ordered Ta0.25Nb0.75Mo(010) in Pmmm by ML-r2SCAN meta-GGA -> electron work function 4.5 eV